Machine-learning estimates, not calculations

ML-r2SCAN+rVV10 gives HoMg (100) with a Co<sub>2</sub>MnAl (100) overlayer a work of separation of 3.3 J/m^2.

ML-r2SCAN+rVV10 predicts that ZrSi<sub>2</sub> (021) with a NbAu<sub>2</sub> (11-20) overlayer has a work of separation of 3.3 J/m^2.

ML-r2SCAN+rVV10 gives I4/mcm Nb5Si3(100) on I-42m NiSi3P4(100) (remark: this method failed a lab check: work of separation) a work of separation of 3.8 J/m^2.

ML-r2SCAN+rVV10 gives TiAl (101) bonded to ilmenite-structured ZnTiO<sub>3</sub> (10−14) (remark: this method failed a lab check: a work of adhesion's change between two substrates) a work of separation of 2.1 J/m^2.

ML-r2SCAN+rVV10 gives Ti(0001) on Nb2O5(100) (B-type pentoxide structure) (remark: this method failed a lab check: a work of adhesion's change between two substrates) a work of separation of 4.3 J/m^2.

ML-r2SCAN+rVV10 predicts that Sb(0001) on MoSi-ended Mo3Si(001) (A15 structure) (remark: this method has passed no lab check, and failed one on pairs that react) has a work of separation of 1.5 J/m^2.

ML-r2SCAN+rVV10 predicts that CaZn<sub>2</sub>As<sub>2</sub> (0001) with a LaSeF (0001) overlayer has a work of separation of 0.6 J/m^2.

ML-r2SCAN+rVV10 predicts that ErAs (100) with a SrPd<sub>2</sub> (110) overlayer has a work of separation of 1.9 J/m^2.

ML-r2SCAN+rVV10 predicts that AlAs (110) with a PtSn (10-10) overlayer (remark: this method failed a lab check: work of separation) has a work of separation of 1.6 J/m^2.

ML-r2SCAN+rVV10 gives Ta (110) bonded to K-terminated cubic perovskite-structured KMgF<sub>3</sub> (001) (remark: this method failed a lab check: a work of adhesion's change between two substrates) a work of separation of 0.4 J/m^2.

ML-r2SCAN+rVV10 gives cubic LaAlO<sub>3</sub> (110) with a ZrB<sub>12</sub> (110) overlayer (remark: this method failed a lab check: work of separation) a work of separation of 2.2 J/m^2.

ML-r2SCAN+rVV10 gives HfIr<sub>3</sub> (111) with a Zr<sub>2</sub>InN (0001) overlayer a work of separation of 5.4 J/m^2.

ML-r2SCAN+rVV10 gives ZrS (001) with a β-MoTe<sub>2</sub> (001) overlayer a work of separation of 0.5 J/m^2.

ML-r2SCAN+rVV10 gives cubic ZrO<sub>2</sub> (111) with a WB<sub>2</sub> (0001) overlayer (remark: this method failed a lab check: work of separation) a work of separation of 2.1 J/m^2.

ML-r2SCAN+rVV10 predicts that Cu<sub>2</sub>O (111) with a Pt<sub>2</sub>Te<sub>3</sub> (0001) overlayer (remark: this method failed a lab check: work of separation) has a work of separation of 0.8 J/m^2.

ML-r2SCAN+rVV10 gives RbO (001) with a Th<sub>3</sub>P<sub>4</sub> (110) overlayer a work of separation of 0.3 J/m^2.

ML-r2SCAN+rVV10 gives Rb<sub>2</sub>ZnCl<sub>4</sub> (010) with an In<sub>4</sub>Te<sub>3</sub> (010) overlayer a work of separation of 0.2 J/m^2.

ML-r2SCAN+rVV10 predicts that Ca<sub>2</sub>PI (10-14) with a MoP<sub>2</sub> (021) overlayer (remark: this method failed a lab check: work of separation) has a work of separation of 0.8 J/m^2.

ML-r2SCAN+rVV10 predicts that Ba<sub>3</sub>Nb<sub>2</sub>O<sub>8</sub> (0001) with a NdB<sub>6</sub> (111) overlayer (remark: this method failed a lab check: work of separation) has a work of separation of 0.8 J/m^2.

ML-r2SCAN+rVV10 gives CuZn(110) on TiO2-ended SrTiO3(001) (cubic perovskite structure) (remark: this method failed a lab check: a work of adhesion's change between two substrates) a work of separation of 0.9 J/m^2.

ML-r2SCAN+rVV10 predicts that HfB<sub>2</sub> (10-11) with a Pt<sub>2</sub>Si (101) overlayer has a work of separation of 3.1 J/m^2.

ML-r2SCAN+rVV10 predicts that monoclinic HfO<sub>2</sub> (10-1) with a Re (0001) overlayer (remark: this method failed a lab check: work of separation) has a work of separation of 1.8 J/m^2.

ML-r2SCAN+rVV10 predicts that MoP (10-11) with a Ta<sub>3</sub>B<sub>2</sub> (110) overlayer has a work of separation of 5.1 J/m^2.

ML-r2SCAN+rVV10 predicts that Ti<sub>3</sub>B<sub>4</sub> (001) with a MoP (10-11) overlayer has a work of separation of 4 J/m^2.

ML-r2SCAN+rVV10 predicts that DyCl<sub>3</sub> (001) with a Ba<sub>2</sub>Nb<sub>5</sub>O<sub>9</sub> (001) overlayer (remark: this method failed a lab check: work of separation) has a work of separation of 0.9 J/m^2.

ML-r2SCAN+rVV10 predicts that GaSe (0001) (P6<sub>3</sub>/mmc) with a tetragonal BaTiO<sub>3</sub> (210) overlayer has a work of separation of 0.3 J/m^2.

ML-r2SCAN+rVV10 predicts that Cd (10-11) with a CoGe (110) overlayer has a work of separation of 2.2 J/m^2.

ML-r2SCAN+rVV10 predicts that CuAu<sub>3</sub> (100) with a ScB<sub>2</sub> (0001) overlayer has a work of separation of 3.9 J/m^2.

ML-r2SCAN+rVV10 gives Pmmn RuB2(110) on Fm-3m NaCl(100) (remark: this method failed a lab check: work of separation) a work of separation of 0.5 J/m^2.

ML-r2SCAN+rVV10 gives Fm-3m TiC(100) on Pnnm OsP2(101) (remark: this method failed a lab check: work of separation) a work of separation of 2.9 J/m^2.

ML-r2SCAN+rVV10 gives Ti<sub>3</sub>SiC<sub>2</sub> (0001) with an Au (100) overlayer a work of separation of 4.4 J/m^2.

ML-r2SCAN+rVV10 predicts that KBr (100) with a TiSe (10-10) overlayer (remark: this method failed a lab check: work of separation) has a work of separation of 0.2 J/m^2.